Estimates, from a fitted model

# ML-estimated volume per atom [Å³/atom]; ML-estimated formation energy [eV/at.]; ML-estimated thermal conductivity λ [W m⁻¹ K⁻¹]
NbZrHoO6: 12.24, -3.51, 2.3
CdCeClC2O6: 13.48, -2.13, 2.0